Machine-learning estimates, not calculations

compound & theory & remark & work of separation [J/m²] \\
\hline
Ca(001) in contact with Sc-ended ScB$_{2}$(0001) & ML-predicted r²SCAN+rVV10 & this method has passed no lab check, and failed one on pairs that react & 1.5 \\
pyrochlore Bi$_{2}$Ir$_{2}$O$_{7}$(110) on a Mn5Si3-type Ti$_{5}$Si$_{3}$(10$\bar{1}$0) substrate & ML-predicted r²SCAN+rVV10 & - & 5.4 \\
cubic BaMoO$_{3}$(100) on a cubic AgBr(100) substrate & ML-predicted r²SCAN+rVV10 & this method failed a lab check: work of separation & 1.1 \\
t-ZrO$_{2}$(100) on a trigonal BaSb$_{2}$O$_{6}$(10$\bar{1}$2) substrate & ML-predicted r²SCAN+rVV10 & - & 2 \\